Machine-learning estimates, not calculations

According to surrogate HSE06, a Li_i interstitial beside a Be_i interstitial in In0.5Ga0.5As, with In and Ga in alternate (001) planes (the real alloy is mostly random) has a binding energy, neutral complex from neutral partners of -0.14 eV.

At the surrogate HSE06 level, a complex of S replacing a N atom and interstitial Si in β-Si3N4 shows a binding energy (positive if they attract) (between neutral defects) of 1.89 eV.

At the ML-estimated HSE06 level, the B-on-Si substitution with Sn substituting for Si as its nearest neighbour in 3C-SiC (space group F-43m) shows a complex binding energy, B_Si(-1) + Sn_Si(0) → B_Si–Sn_Si(-1) of 0.14 eV.

According to ML-predicted HSE06, Ta at a site normally held by Hf and the P-on-Hf substitution on neighbouring sites in monoclinic HfO2 has a binding energy with the Fermi level at the conduction band's bottom of 0.02 eV.

According to ML-estimated HSE06, Mg at a Ga site next to a Mn atom at an interstitial site in wurtzite GaN has a neutral-state association energy of 3.09 eV.

At the ML-estimated HSE06 level, a single C atom replacing Hf paired with W substituting for Hf at nearest-neighbour distance in hafnon (HfSiO4) shows a binding energy of the complex formed via C_Hf(-2) + W_Hf(-1) → C_Hf–W_Hf(-3) of 0.76 eV.

According to surrogate HSE06, a C_Ga substitution paired with Y substituting for Ga in β-Ga2O3 (space group C2/m) has a binding energy of the pair in charge state +1 of 0.47 eV.

According to surrogate HSE06, a complex of B on the Zn site and substitutional Ta on the Zn sublattice in wurtzite ZnO has a binding energy at E_F = the conduction band's bottom of -0.18 eV.

According to surrogate HSE06, Cd substituting for Ga next to Ca substituting for Ga in zinc-blende GaP has an energy gain upon Ca_Ga(-1) + Cd_Ga(-1) + 2 h⁺ → Ca_Ga–Cd_Ga(0) of 0.11 eV.

According to estimated HSE06, the N_O-Se_O pair in rutile SnO2 has a defect-pair binding energy for N_O(0) + Se_O(0) → N_O–Se_O(0) of 0.16 eV.

At the ML-HSE06 level, the Mo_In substitutional defect in the first coordination shell of Mo on the In sublattice in bixbyite In2O3 (space group Ia-3) shows a fixed-charge binding energy (q = +4) of -1.11 eV.

According to ML-predicted HSE06, the Bi_Si substitutional defect with the Co interstitial as its nearest neighbour in silicon has a binding energy in the neutral charge state of 0.24 eV.